Approximate values: calculated results with some random noise added.

Based on approximate r²SCAN, the activation energy for diffusion for V_Mo-mediated Al_Mo diffusion in Mo is estimated at 4.75 eV.
Estimated activation energy for diffusion for V_Ir-mediated Mn_Ir diffusion in Ir (approximate r²SCAN): 4.3 eV.
Here the activation energy for diffusion for V_Rh-mediated Sn_Rh diffusion in Rh is given by approximate r²SCAN as about 3.97 eV.
When V_Ni-mediated Si_Ni diffusion in Ni is treated with approximate r²SCAN, the activation energy for diffusion is about 2.2 eV.
Using approximate r²SCAN, we find that the activation energy for diffusion for Mo migration by the vacancy mechanism in Nb (Im-3m, bcc, on Nb's site, paired with a vacancy of Nb) is 3.72 eV.
Our approximate r²SCAN estimate of the activation energy for diffusion for Cu migration by the vacancy mechanism in Rh (Fm-3m, fcc, on Rh's site, paired with a vacancy of Rh) is 3.62 eV.
For Ru migration by the vacancy mechanism in W (Im-3m, bcc, on W's site, paired with a vacancy of W), the approximate r²SCAN activation energy for diffusion is 5.0 eV.
For W migration by the vacancy mechanism in Ta (Im-3m, bcc, on Ta's site, paired with a vacancy of Ta), the activation energy for diffusion expected from approximate r²SCAN is 4.70 eV.
We report the approximate r²SCAN activation energy for diffusion for V_Ru-mediated Si_Ru diffusion in Ru as 3.80 eV.
Method: approximate r²SCAN; property: activation energy for diffusion; structure: Re migration by the vacancy mechanism in Nb (Im-3m, bcc, on Nb's site, paired with a vacancy of Nb); value: 4.75 eV.
